Rough figures, taken from calculations and perturbed at random

- o-HfO2 (space group Pca2_1), titanium at the hafnium position: approximate HSE06 E(-/0) - E_VBM 3.66 eV
- hafnium zirconium oxide HfZrO4 (space group Pc), aluminum at the hafnium position paired with titanium at the hafnium position, an ordered alloy: approximate HSE06 (remark: Al_Hf–Ti_Hf can rearrange into a lower defect) E(-/0) - E_VBM 0.72 eV
- wurtzite GaN (space group P63mc), P on N's site next to interstitial N: approximate HSE06 E(0/+) - E_VBM 1.83 eV
- 4H-SiC (space group P63mc), As on Si's site next to interstitial C: approximate HSE06 E(+/2+) - E_VBM 0.98 eV